{"compound": "Y₂Ge₆P₅N₅", "space_group": "P1̄, #2", "method": "ML-r²SCAN", "ZPVE [meV atom⁻¹]": 61}
{"compound": "Sr₁₂Sn₈O₂₇", "space_group": "P1̄, #2", "method": "ML-r2SCAN+U", "average sound velocity [km/s]": 3.8}